crystal; symmetry; case; theory; remark; result
Be3WN4; No. 121; -; ML-r2SCAN+rVV10; -; formation energy -1.00 eV per atom
Os(0001) on MoO2(010) (tugarinovite structure); -; -; ML-r2SCAN+rVV10; this method failed a lab check; work of separation 2.13 J/m²
HgCdSe (Hg content 18.75%)/InAlSb (In content 25%) heterojunction, (001) orientation, at the in-plane lattice constant of In0.375Ga0.625Sb; -; -; ML-HSE06 + SOC; this method failed a lab check; hole barrier from the first layer into the second -0.88 eV
Ba4PbO6; No. 167; (01-12) surface, from the bulk band edges; ML-HSE06; -; ionization energy 3.42 eV
TiNb3O6 (10-11)/DyNiSb (110) heterostructure; -; -; ML-r2SCAN+rVV10 with HSE06 band edges; 4f levels left out; valence offset (film less substrate) -1.02 eV
melt-quenched amorphous La0.42Ba0.27Hf0.21Zr0.1O1.52; -; -; ML-r2SCAN with HSE06's shift; "a learned potential made the glass; this method failed a lab check"; predicted Tauc gap 5.02 eV
SiSn4W3S16; No. 187; -; ML-r2SCAN+rVV10; without LO-TO splitting; highest zone-center phonon 490 cm⁻¹
V16IrAu; Cm; (001) surface; ML-r²SCAN; -; surface energy 2.69 J/m²